Within ML-r²SCAN+rVV10, SnSe(010) [Cmcm] grown on ScVO4(110) [I41/amd], fit 2 (remark: this method failed a lab check) is found to have a work of separation of 0.3 J/m².

P63/mmc Ti(10-10) on P4/nmm PbClF(001) was studied in ML-r²SCAN+rVV10 (remark: this method failed a lab check), where its work of separation equals 1.7 J/m².

NiTe2(0001) [P-3m1] grown on TmTl(110) [Pm-3m], fit 3 was studied in ML-r²SCAN+rVV10 (remark: this method failed a lab check), where its work of separation equals 1.5 J/m².

TiAl(101) [P4/mmm] grown on HfTe2(0001) [P-3m1] was studied in ML-r²SCAN+rVV10 (remark: this method failed a lab check), where its work of separation equals 0.9 J/m².

Sc2C(01-11) [P-3m1] grown on Cs2ZrCl6(110) [Fm-3m], fit 2 was studied in ML-r²SCAN+rVV10 (remark: this method failed a lab check), where its work of separation equals 0.6 J/m².

GaAs(111)A [F-43m] grown on Bi2Se3O10(110) [C2/c] was studied in ML-r²SCAN+rVV10 (remark: this method failed a lab check), where its work of separation equals 0.6 J/m².

GdVO4(100) [I41/amd] grown on Bi2Te2Se(0001) [R-3m], fit 2 was studied in ML-r²SCAN+rVV10 (remark: this method failed a lab check), where its work of separation equals 0.3 J/m².

Within ML-r²SCAN+rVV10, Ba2Nb5O9(001) [P4/mmm] grown on NiSb2(110) [Pnnm] (remark: this method failed a lab check) is found to have a work of separation of 1.0 J/m².

Within ML-r²SCAN+rVV10, ThTe(110) [Pm-3m] grown on TlF(100) [Pbcm] (remark: this method failed a lab check) is found to have a work of separation of 0.8 J/m².

Within ML-r²SCAN+rVV10, NiSb2(010) [Pnnm] grown on Y3Ge5(001) [Fdd2] (remark: this method failed a lab check) is found to have a work of separation of 1.4 J/m².

TmMg(100) [Pm-3m] grown on BeSiN2(010) [Pna21], fit 3 was studied in ML-r²SCAN+rVV10 (remark: this method failed a lab check), where its work of separation equals 2.8 J/m².

I41/amd WB(001) on P42/mmc PtS(101) was studied in ML-r²SCAN+rVV10 (remark: this method failed a lab check), where its work of separation equals 2.1 J/m².

Pm-3m YB6(110) on I4/mmm SnF4(001) was studied in ML-r²SCAN+rVV10 (remark: this method failed a lab check), where its work of separation equals 1.8 J/m².

Rh2P(100) [Fm-3m] grown on Cu3Ge(001) [Pmmn] was studied in ML-r²SCAN+rVV10 (remark: this method failed a lab check), where its work of separation equals 3.8 J/m².

R-3c Ba3W2O9(01-12) on P-4m2 CdZnTe2(112) [zincblende (110)] was studied in ML-r²SCAN+rVV10 (remark: this method failed a lab check), where its work of separation equals 0.4 J/m².

Within ML-r²SCAN+rVV10, LiC(112) [Immm] grown on NdOBr(001) [P4/nmm] (remark: this method failed a lab check) is found to have a work of separation of 0.3 J/m².

Ag2ZnSnS4(001) [I-42m] grown on Sb2Te3(0001) [R-3m] was studied in ML-r²SCAN+rVV10 (remark: this method failed a lab check), where its work of separation equals 0.4 J/m².

NaF(100) [Fm-3m] grown on Mg3Sb2(10-11) [P-3m1] was studied in ML-r²SCAN+rVV10 (remark: this method failed a lab check), where its work of separation equals 0.5 J/m².

NaCl(110) [Fm-3m] grown on CuAlTe2(110) [I-42d], fit 2 was studied in ML-r²SCAN+rVV10 (remark: this method failed a lab check), where its work of separation equals 0.6 J/m².

Within ML-r²SCAN+rVV10, InGaSb2(001) [P-4m2] [zincblende (100)] grown on YInO3(10-10) [P63cm] (remark: this method failed a lab check) is found to have a work of separation of 1.1 J/m².

ZrB2(0001) [P6/mmm] grown on SiGe(110) [F-43m] was studied in ML-r²SCAN+rVV10 (remark: this method failed a lab check), where its work of separation equals 4.0 J/m².

Within ML-r²SCAN+rVV10, SrNb4O6(001) [P4/mmm] grown on ScAs(100) [Fm-3m] (remark: this method failed a lab check) is found to have a work of separation of 1.2 J/m².

Within ML-r²SCAN+rVV10, TiSi2(010) [Cmcm] grown on C(110) [Fd-3m] (remark: this method failed a lab check) is found to have a work of separation of 4.4 J/m².

ZnS(100) [F-43m] grown on Ba3SiO5(001) [I4/mcm] was studied in ML-r²SCAN+rVV10 (remark: this method failed a lab check), where its work of separation equals 1.3 J/m².